C16H10HgN6S2 (space group No. 2)
functional: ML-r2SCAN+rVV10
predicted change in the smallest direct energy gap per unit volumetric strain: 0.8 eV

CuTbGe2S5 (space group Cmc21)
functional: ML-r2SCAN
remark: 4f levels left out
predicted change in the smallest direct energy gap per unit volumetric strain: -0.2 eV

Rb3Zn8As6P3C4 (space group C2/m)
functional: ML-r2SCAN
predicted change in the smallest direct energy gap per unit volumetric strain: -0.4 eV

Cs3TlCl6 (space group No. 14)
functional: ML-r2SCAN+rVV10
predicted change in the smallest direct energy gap per unit volumetric strain: -0.6 eV

C16H13N3O4 (space group No. 2)
functional: ML-r2SCAN+rVV10
predicted change in the smallest direct energy gap per unit volumetric strain: 0.9 eV

Au3S2Br3O (space group No. 2)
functional: ML-r2SCAN+rVV10
predicted change in the smallest direct energy gap per unit volumetric strain: 0.7 eV

BaAlSbO5 (space group No. 15)
functional: ML-r2SCAN+U
predicted change in the smallest direct energy gap per unit volumetric strain: -9.2 eV

MgN2F2 (space group No. 164)
functional: ML-r2SCAN+rVV10
predicted change in the smallest direct energy gap per unit volumetric strain: -1.7 eV

MgGe(ScO3)2 (space group No. 148)
functional: ML-r2SCAN
predicted change in the smallest direct energy gap per unit volumetric strain: -2.7 eV

Sr6Sb3As (space group No. 14)
functional: ML-r2SCAN+rVV10
predicted change in the smallest direct energy gap per unit volumetric strain: -1.1 eV

LaAgPF (space group No. 1)
functional: ML-r2SCAN
predicted change in the smallest direct energy gap per unit volumetric strain: 1.6 eV

Sr14Sb10O11 (space group No. 64)
functional: ML-r2SCAN
predicted change in the smallest direct energy gap per unit volumetric strain: 0.3 eV

PbSnF6 (space group No. 148)
functional: ML-r2SCAN
predicted change in the smallest direct energy gap per unit volumetric strain: 0.5 eV

Be3CdC4O12 (space group No. 167)
functional: ML-r2SCAN+U
predicted change in the smallest direct energy gap per unit volumetric strain: -3.1 eV

CaMo3F20 (space group P-1)
functional: ML-r2SCAN+U
predicted change in the smallest direct energy gap per unit volumetric strain: 0.4 eV

Zr2La2V3MoO12 (space group No. 2)
functional: ML-r2SCAN+U
predicted change in the smallest direct energy gap per unit volumetric strain: 0.9 eV